{"formula": "K₃Mg₄InF₁₂ (potassium magnesium indium fluoride)", "sg": "P2₁/m", "case": "(1 0 0) surface plane", "xc": "ML-DFT-r2SCAN", "ionization energy [eV]": 5.33}
{"formula": "NaBiSe₂ (sodium bismuth selenide)", "sg": "Fd3̄m", "case": "(1 0 0) surface plane", "xc": "ML-r2SCAN+rVV10", "ionization energy [eV]": 5.05}